Machine-learning estimates for materials that may not exist.

Calculations on Ag₃NbTe₄ [Pmn2₁] with ML-HSE06 hybrid DFT yield a predicted lowest direct bandgap of 1.4 eV.
Calculations on a film of Mo₃Te₄(10-11) (R-3) on TiGa₃(101) (I4/mmm) with ML-r2SCAN+rVV10 yield a Φ(Mo₃Te₄) − Φ(TiGa₃) of 0.5 eV.
With ML-r2SCAN meta-GGA, we obtain for CoRh₂CuN [P4/mmm] a fractional change in magnetic moment per fractional change in volume of 0.9.
With ML-r2SCAN meta-GGA, we obtain for CaIrHgIn [C2/m] a g(E_F) of 0.51 per eV per atom.